ML estimates (not calculations).

| crystal | space group | case | functional | result |
|---|---|---|---|---|
| orthorhombic K2HgSnSe4 | C2221, #20 | - | ML-r²SCAN+rVV10 | mean κ_lat at 300 K with no phonon–isotope scattering (r2SCAN phonon BTE) 0.51 W m-1 K-1 |
| ω-hafnium | - | isolated Ge solute atom | ML-r2SCAN | dissolution energy from the elemental solute -0.61 eV |